Rough figures, taken from calculations and perturbed at random.

For O as an interstitial at the interface of Ge on Si(001) (1.69×10¹⁴ per cm²) (remark: a nearly equal site gives another shift), approximate r²SCAN gives the energy relative to the main interface site (as an interstitial, in the interface) as 0.0 eV.
Going by approximate HSE, the segregation energy (from the interior of Al0.5Ga0.5As) for Mn in place of Al or Ga at the interface of Al0.5Ga0.5As on GaAs(001) (1.56×10¹⁴ per cm²) should be 0.0 eV.
The approximate r2SCAN+rVV10 with HSE06 band edges data give the valence offset (film less substrate) for a film of CaF2 (110) on Ca3AsN (100) as -6.58 eV.
The approximate HSE number for the binding energy (positive if they attract) (between neutral defects) of a defect pair of an yttrium-on-aluminum substitution and a boron-on-aluminum substitution in wurtzite AlN (No. 186) is about 0.7 eV.
The approximate r2SCAN with HSE06 band edges prediction for the electron barrier of Ta2AlC in contact with AlGaN2 (0001) (remark: this method failed its lab check) is about 2.0 eV.
Approximate HSE puts the binding energy (positive if they attract) (between neutral defects) for a defect pair of a vacant indium site and a zirconium-on-indium substitution in cubic In2O3 at 1.38 eV.
System: a defect pair of a vacant oxygen site and a fluorine-on-oxygen substitution in Si2N2O (No. 36); functional: approximate HSE; metastable transition level above valence band (+2/+1): about 0.3 eV.
The value we adopt for the approximate HSE shift of the band offsets (GaP less Si) of tin occupying the silicon site at the interface of GaP grown on (001)-oriented silicon (impurity sheet density 1.69×10¹⁴ cm⁻²) is 0.0 eV.
Using approximate r²SCAN, we find that the migration barrier (along [0 0 1]) for K migration by the interstitial mechanism in SnO2 (P42/mnm, rutile, charge +1) is about 0.16 eV.
Our approximate r²SCAN estimate of the upper bound on the migration barrier (in all three dimensions) for Hf migration by the interstitial mechanism in InGaZnO4 (P2/m, ordered crystalline, charge +4) (remark: In r2SCAN a form with the displaced host atom further from the guest, or the host further rearranged, lies up to 0.9 eV below the lowest compact form) is about 2.2 eV.
Going by approximate HSE, the segregation energy (from the interior of InP) for a substitutional B impurity (Ga or In site) at the In0.5Ga0.5As/InP(001) interface (impurity sheet density 1.43×10¹⁴ cm⁻²) should be -0.1 eV.
The transition level above valence band (0/-1) that approximate PBE0 assigns to a fluorine-on-oxygen substitution in ZrHfO4 (No. 7, ordered arrangement of the alloy atoms) is 5.69 eV.
Result for Ti on SiGe(001), approximate r2SCAN with HSE06 band edges level, electron barrier: 0.59 eV.
Next is a substitutional Mg impurity (Al or Ga site) at the Al0.25Ga0.75As/GaAs(001) interface (impurity sheet density 1.56×10¹⁴ cm⁻²), where approximate r²SCAN puts the segregation energy (from the interior of Al0.25Ga0.75As) at about -0.03 eV.
For reference, the approximate r²SCAN partition energy (inside Al0.25Ga0.75As less inside GaAs) for the Al0.25Ga0.75As/GaAs(001) heterostructure with an interfacial As atom replaced by S (impurity sheet density 1.56×10¹⁴ cm⁻²) is about -0.17 eV.
